These calculated values have been blurred a little, so none is exact

hexagonal boron nitride, Be_B–Be_B center / approximate HSE06 hybrid DFT / binding energy of the complex (positive if bound) for Fermi energy at mid-gap: -1.13 eV
sinoite (disilicon dinitride oxide), Al_Si–N_O center / approximate HSE06 hybrid DFT / binding energy of the complex (positive if bound) for Al_Si[-] + N_O[0] -> (Al_Si–N_O)[-]: 0.19 eV
diamond cubic elemental silicon, N_Si–O_i center / approximate HSE06 hybrid DFT / binding energy of the complex (positive if bound) for neutral defects: 0.98 eV
alpha-aluminum(III) oxide (R-3c, No. 167), Ti_Al–H_i center / approximate HSE06 hybrid DFT / binding energy of the complex (positive if bound) for Ti_Al[0] + H_i[-] -> (Ti_Al–H_i)[-]: 1.16 eV
wurtzite AlN (P63mc), S on N's site next to S on N's site / approximate HSE06 hybrid DFT / binding energy of the complex (positive if bound) for S_N[0] + S_N[0] + e⁻ -> (S_N–S_N)[-]: 0.28 eV
4H-SiC (P63mc), Sc on Si's site next to Si on C's site / approximate HSE06 hybrid DFT / binding energy of the complex (positive if bound) for Sc_Si[0] + Si_C[+] -> (Sc_Si–Si_C)[+]: 1.47 eV
hafnium zirconate (HfZrO4) (Pc, No. 7), F_O–W_Hf center, ordered arrangement of the alloy atoms / approximate HSE06 hybrid DFT / binding energy of the complex (positive if bound) for Fermi level at the host's own trapped hole's level: -0.14 eV
wurtzite gallium mononitride (P63mc, No. 186), As_N–Mg_Ga center / approximate HSE06 hybrid DFT (remark: As_N–Mg_Ga can rearrange into a lower defect) / binding energy of the complex (positive if bound) for As_N[0] + Mg_Ga[-] -> (As_N–Mg_Ga)[-]: 0.01 eV
B4 zinc monoxide, In_Zn–Sn_Zn center / approximate HSE06 hybrid DFT / binding energy of the complex (positive if bound) for neutral defects: 0.27 eV
monoclinic zirconium(IV) oxide, N_O–Si_Zr center / approximate HSE06 hybrid DFT / binding energy of the complex (positive if bound) for neutral defects: 0.01 eV
zinc blende aluminium arsenide (F-43m, No. 216), C_As–H_i center / approximate HSE06 hybrid DFT / binding energy of the complex (positive if bound) for C_As[-] + H_i[+] -> (C_As–H_i)[0]: 0.87 eV
monoclinic hafnium(IV) oxide, Nb_Hf–O_i center / approximate HSE06 hybrid DFT (remark: the host may rearrange around Nb_Hf–O_i(-3)) / binding energy of the complex (positive if bound) for Nb_Hf[-] + O_i[2-] -> (Nb_Hf–O_i)[3-]: 0.31 eV